Q: What does ML-hybrid DFT (HSE06) give for monoclinic Na2Yb2AlP7H2O24 (P2_1)?
A: The refractive index is 1.58.

Task: estimate the ML-DFT (r2SCAN) result for orthorhombic MgLaON (Pca2_1).
Answer: strongest infrared line's intensity 816 km/mol